To the reader: each result here is what a machine-learned model estimates the named functional would give, not a calculation or measurement. Some random noise has been added.

Estimated total vacancy-dopant binding energy for the vacancy-centred GeTeV cluster in silicon (remark: all defects neutral) (estimated HSE06): 3.62 eV.
The estimated r2SCAN prediction for the interfacial segregation energy (energy at the preferred interface site, taking the semiconductor interior as zero) of interstitial Zr where Ca5Ge3 meets Si(110) (remark: an idealized interface) is -0.89 eV.
If you need the relaxed separation energy per unit area for the Y(0001)/anti-CdI2-type Ta2C(01-11) stack with 2.9e14 atoms/cm² of O between the layers (remark: this method has passed no lab check, and failed one on pairs that react), estimated r2SCAN+rVV10 gives 2.5 J/m2.
Applied to a substitutional Te atom at an interface site in the Zn/Si(111) stack (remark: an idealized interface), estimated r2SCAN gives the segregation energy (energy change on moving the dopant from inside the semiconductor to its most stable interface site) as -2.44 eV.
When Ga(010) on ZrC(001) (rock salt structure) with O at an areal density of 6.0 nm^-2 trapped beneath the film (remark: not checked against measurements) is treated with estimated r2SCAN, the relaxed work of adhesion is 1.31 J/m2.
As for amorphous Zn0.7Zr0.3O1.3 on Si(001) with the Sn_Si substitutional defect at the interface (remark: an idealized interface; a learned potential made the glass), the best-site segregation energy (interface minus semiconductor interior) with estimated r2SCAN comes out at -0.06 eV.
Going by estimated r2SCAN+rVV10, the work of separation for Fe2P-type Pd2Si(10-11) coated with Sn(100), with 1 ML of B at the boundary (remark: this method has passed no lab check, and failed one on pairs that react) should be about 1.20 J/m2.
Modelling bulk 2H-WS2 containing the Hf_i defect and C on the W sublattice as nearest neighbours (remark: all defects neutral) with estimated HSE06, one finds that the pairwise binding energy is 4.1 eV.
Based on estimated HSE06, the binding energy (separated minus paired, all defects neutral) for the nearest-neighbour pair of an extra W atom between lattice sites and Mn occupying one Al site in α-Al2O3 is estimated at 4.1 eV.
If estimated r2SCAN is used for N at a site normally held by Si at the V3B2/SiGe(001) interface (remark: an idealized interface), the resulting segregation energy (best interface site versus semiconductor bulk, negative values favour pile-up) is about -4.4 eV.
Here the relaxed film-substrate work of separation for the Cd(0001)/Al-ended 211 MAX-type Ti2AlN(0001) junction incorporating C at an areal density of 13.1 nm^-2 (remark: this method has passed no lab check, and failed one on pairs that react) is given by estimated r2SCAN+rVV10 as 0.40 J/m2.
Entry for the Sn-on-B substitution immediately neighbouring the Co_i defect in cubic BN: estimated HSE06 neutral-pair binding energy = about 1.1 eV.
In estimated r2SCAN, the interface segregation energy (lowest-energy interface site minus semiconductor bulk site) associated with interstitial Cr at the interface between ReSi and SiGe(001) (remark: an idealized interface) is -1.4 eV.
